K3Y2ScS6 (C2/m), S vacancy by ML-HSE06 hybrid DFT (remark: further charges may be stable) => (1+/0) thermodynamic transition level above the valence band edge 2.80 eV